Crystal  Space group  System  Functional  Remark  Result
P6_3/mcm Ti5Si3(10-11)/C2/m TaSb2(20-1) stack  -  -  ML-r2SCAN+rVV10  this method failed a lab check  work of separation per unit area 2.6 J m-2
amorphous Al51La23Ni18Ti8 oxide  -  -  ML-r2SCAN with HSE06's shift  a learned potential made the glass; this method failed a lab check  estimated Tauc band gap 4.6 eV
Al0.875Ga0.125N/In0.125Al0.875N on GaN(0001)  -  -  ML-HSE06 + SOC  this method failed a lab check  conduction band discontinuity ΔE_c (positive if higher in In0.125Al0.875N) -0.5 eV
Cr4Ni2P4IrO23  P-1, no. 2  -  ML-r2SCAN+U  -  enthalpy of formation -2.0 eV per atom
a-Al0.46Lu0.24Sr0.18Ge0.12O0.813N0.438  -  -  ML-r2SCAN+rVV10  a learned potential made the glass  Young's modulus 115 GPa
Ag4Cu2Ga3Mg2Sr6  P3m1, no. 156  -  ML-r2SCAN meta-GGA  -  estimated E_gap 0.0 eV
Zn12As7Te2(001)  C2/m, no. 12  -  ML-r2SCAN meta-GGA  -  surface energy γ 0.3 J m-2
CaLiP  I4_122, no. 98  neutral P-site vacancy (VP), P-rich  ML-r2SCAN meta-GGA  -  formation energy 4.1 eV
WAg2O3  C2/c, no. 15  at 300 K  ML-r2SCAN+U  -  κ_L (isotopically pure) 3.1 W/m·K
a-Al0.51Si0.33Y0.16O1.496N0.113  -  -  ML-r2SCAN meta-GGA  a learned potential made the glass  formation energy E_f -3.0 eV per atom
Ba4Sb2O9(10-1)  C2/c, no. 15  -  ML-r2SCAN meta-GGA  -  VBM depth below vacuum 4.1 eV
Cs2RbMg3Ga3F18  P3  -  ML-HSE06 hybrid DFT  -  estimated E_gap 8.4 eV